Approximate values from a learned model (not calculations)

We ran ML-r²SCAN with HSE06 band edges on a scandium-on-selenium substitution ($\mathrm{Sc_{Se}}$) in orthorhombic Cs$_8$Li$_8$TeSe$_7$O$_{32}$ (space group Imm2) (in the growth limit that most favours this defect) (remark: further charges may be stable) and found that its formation energy ΔE$_f$ with the Fermi level at the center of the bandgap is 2.72 eV.